The numbers that follow are not calculations or measurements: all are machine-learned estimates of what the specified method would give. Some random noise has been added.

In this work, the binding energy E_b (neutral pair from neutral constituents, positive means attraction) for the Pd–Si complex (Pd_{i}–Si_{Se}) in 2H-WSe2 at the ML-predicted HSE06 level is 2.00 eV.
Next is Be(0001) on B-terminated aluminium diboride-structured TaB<sub>2</sub>(0001) with 1.7 atoms/nm² of hydrogen where the two meet (remark: not checked against measurements), where ML-predicted r2SCAN puts the relaxed work of separation at 1.8 J/m2.
The entry for Ru(0001) in contact with BaO-terminated cubic perovskite-structured BaZrO<sub>3</sub>(001) across an interface containing 1.2e15 boron atoms per square centimetre (remark: this method failed a lab check: a work of adhesion's change between two substrates) records the ML-predicted r²SCAN+rVV10 film-substrate work of separation (including relaxation, with the impurity remaining on the surface where it is more stable) as 1.97 J/m2.
This section concerns α-MoB-structured MoB(112) coated with TiN(001), with fluorine at a dose of 1.0e15 cm^-2 at the boundary (remark: not checked against measurements), whose work of separation (relaxed, with the impurity staying on whichever surface gives the lower energy) in ML-predicted r2SCAN is 0.6 J/m2.
At the ML-predicted HSE06 level, the binding energy (positive if they attract) (between neutral defects) for the (Zr_{i} + Co_{i}) complex in Ge (germanium) is 1.85 eV.
With the ML-predicted HSE06 functional, the association energy for neutral pair from neutral constituents (isolated defects minus complex) for the zinc-iron pair (Zn_Ge–Fe_i) in diamond-cubic Ge (No. 227) works out to about 1.4 eV.
Note on In on Ge's site next to interstitial Cl in diamond-cubic Ge (Fd-3m): association energy (> 0 is attractive) for neutral defects with ML-predicted HSE06 is 0.7 eV.
For reference, the ML-predicted r2SCAN interface segregation energy (lowest-energy interface site minus semiconductor bulk site) for tellurium occupying one Si site at the junction of V<sub>3</sub>Si and Si(110) (remark: an idealized interface) is -1.8 eV.
The value we adopt for the ML-predicted r²SCAN+rVV10 relaxed adhesion energy (work per area to split the interface, minimized over which surface keeps the impurity) of Ag(111) on Hf-terminated aluminium diboride-structured HfB<sub>2</sub>(0001) with nitrogen at a coverage of 0.22 ML trapped beneath the film (remark: this method has passed no lab check, and failed one on pairs that react) is 2.4 J/m2.
As for a single gallium atom replacing Si at the Ca<sub>5</sub>Ge<sub>3</sub>/SiGe(110) interface (remark: an idealized interface), the solute segregation energy (energy with the dopant at its preferred interface site less that with it in the semiconductor) with ML-predicted r2SCAN comes out at -0.8 eV.
For Cd(0001) in contact with B-terminated aluminium diboride-structured NbB<sub>2</sub>(0001) across an interface containing 1.00 ML of chlorine (remark: not checked against measurements), ML-predicted r2SCAN gives the work of separation (relaxed separated slabs minus the joined interface, per unit area, with the impurity on its preferred side) as about 0.0 J/m2.
